ML-r2SCAN predicts that Cu2ZnSiTeSe3 (Cm) (at 300 K) has a k$_{L}$ (no isotope scattering) of 5 W/m·K.
ML-r2SCAN predicts that monoclinic Cs$_{2}$MgP$_{2}$S$_{6}$ (P2$_{1}$/c, no. 14) (absolute temperature 300 K) has a k$_{L}$ (no isotope scattering) of 0.8 W/m·K.
ML-r2SCAN predicts that BiHfTaO6 (P-31c) (at 300 K) has a k$_{L}$ (no isotope scattering) of 2.1 W/m·K.
ML-r2SCAN gives YBi4Te4Rh3O20 (P21/m) (at 300 K) a k$_{L}$ (no isotope scattering) of 2.2 W/m·K.
ML-r2SCAN predicts that rhombohedral PbHgO$_{2}$ (R$\bar{3}$m, no. 166) has an isotropic average of the lattice thermal conductivity tensor at 300 K without isotopic disorder (phonon Boltzmann equation, r2SCAN meta-GGA) of 3 W/m·K.
ML-r2SCAN+rVV10 predicts that cubic AgBi$_{5}$Te$_{8}$ (F$\bar{4}$3m, no. 216) (absolute temperature 300 K) has a k$_{L}$ (no isotope scattering) of 0.5 W/m·K.
ML-r2SCAN gives triclinic Na$_{6}$ScNb$_{3}$Si$_{6}$O$_{24}$ (P1, no. 1) (absolute temperature 300 K) a k$_{L}$ (no isotope scattering) of 1.8 W/m·K.
ML-r2SCAN gives rhombohedral KBrF$_{2}$ (R$\bar{3}$m, no. 166) (temperature: 300) an isotropic average of the lattice thermal conductivity tensor at 300 K without isotopic disorder (phonon Boltzmann equation, r2SCAN meta-GGA) of 1.2 W/m·K.
ML-r2SCAN predicts that trigonal Li$_{4}$Zn$_{2}$P$_{2}$S (P$\bar{3}$m1, no. 164) has an isotropic average of the lattice thermal conductivity tensor at 300 K without isotopic disorder (phonon Boltzmann equation, r2SCAN meta-GGA) of 3 W/m·K.
ML-r2SCAN predicts that orthorhombic Pt$_{2}$ZrO$_{6}$ (Pmn2$_{1}$, no. 31) has an isotropic average of the lattice thermal conductivity tensor at 300 K without isotopic disorder (phonon Boltzmann equation, r2SCAN meta-GGA) of 26 W/m·K.
ML-r2SCAN predicts that tetragonal Al$_{2}$SiSe (I$\bar{4}$2d, no. 122) has an isotropic average of the lattice thermal conductivity tensor at 300 K without isotopic disorder (phonon Boltzmann equation, r2SCAN meta-GGA) of 20 W/m·K.
ML-r2SCAN gives cubic CeOs$_{4}$P$_{12}$ (Im$\bar{3}$, no. 204) (absolute temperature 300 K) a k$_{L}$ (no isotope scattering) of 17 W/m·K.